Calculated results with some random noise added

{"formula": "m-ZrO2", "case": "Si(Zr)-Si(Zr)", "xc": "approximate hybrid DFT (HSE06)", "remark": "some electrons of Si_Zr–Si_Zr(-2) may be the host's own", "charge-state transition level (2-/0) under the CBM [eV]": 0.32}
{"formula": "alpha-Al2O3", "case": "Cl(O)-H(i)", "xc": "approximate hybrid DFT (HSE06)", "remark": "at or just beyond a band edge in HSE06", "charge-state transition level (2-/0) under the CBM [eV]": 0.06}